Neural-network predictions for known or invented materials (not simulated directly)

- Bi<sub>3</sub>InO<sub>6</sub>(010) (space group #54): an ML model of the study of adsorption in HSE06+D4 (starting from r2SCAN's structures) ΔE<sub>ads</sub>(OH) at the HSE06-D4 level 1.8 eV
- ZrPd3Ti2 (space group C2/m), (100) surface: ML-BEEF-vdW, on RPBE's structures BEEF-vdW-computed energy of adsorption for OH -2.0 eV
- CaIrSe<sub>3</sub>(010) (space group #62): ML-r2SCAN meta-GGA OOH adsorption energy using the regularized-restored SCAN (r²SCAN) functional 3.0 eV
- Tl<sub>2</sub>MnCl<sub>4</sub>(001) (space group #139): an ML model of the study of adsorption in HSE06+D4 (starting from r2SCAN's structures) ΔE<sub>ads</sub>(CO) at the HSE06-D4 level -0.1 eV
- Sr<sub>2</sub>Pt<sub>3</sub>Al<sub>4</sub>Ge(100) (space group #115): ML-RPBE DFT (RPBE) adsorption energy for N* -0.7 eV
- LaSiO(110) (space group #63): an ML model of the study of adsorption in HSE06+D4 (starting from r2SCAN's structures) adsorption energy of sulfur from HSE06 with the D4 dispersion correction -1.8 eV
- La<sub>3</sub>AsS<sub>6</sub>(110) (space group #15): ML-RPBE DFT (RPBE) adsorption energy for N* 1.3 eV
- C2 In1 Si1 Ta4 (10-12) surface (space group P-6m2): an ML model of the study of adsorption in HSE06 (starting from r2SCAN+rVV10's structures) adsorption energy E<sub>ads</sub> of O at the HSE06 level -2.2 eV
- Rh<sub>2</sub>PtCu(211) (space group #119): ML-RPBE DFT (RPBE) adsorption energy for C* 1.6 eV
- Mo5CuSn4 (space group P4/mmm), (110) surface: ML-RPBE DFT (RPBE) adsorption energy for N* -0.8 eV
- HfCo<sub>2</sub>SiC(010) (space group #63): an ML model of the study of adsorption in HSE06+D4 (starting from r2SCAN's structures) adsorption energy of hydrogen from HSE06 with the D4 dispersion correction -0.8 eV
- Sr<sub>3</sub>YSn<sub>12</sub>(001) (space group #123): ML-r2SCAN meta-GGA CO adsorption energy using the regularized-restored SCAN (r²SCAN) functional -0.6 eV
- La<sub>3</sub>NiPt(001) (space group #11): an ML model of the study of adsorption in HSE06 (starting from r2SCAN's structures) adsorption energy E<sub>ads</sub> of F at the HSE06 level -2.9 eV
- ErMgSi(210) (space group #62): ML-r2SCAN meta-GGA r2SCAN-calculated sulfur adsorption energy ΔE_S -2.7 eV
- LaZn3Ge (space group I4mm), (001) surface: ML-RPBE DFT (RPBE) adsorption energy for O* -1.5 eV
- HoCZn(101) (space group #62): ML-r2SCAN meta-GGA r2SCAN-calculated hydrogen adsorption energy ΔE_H -1.0 eV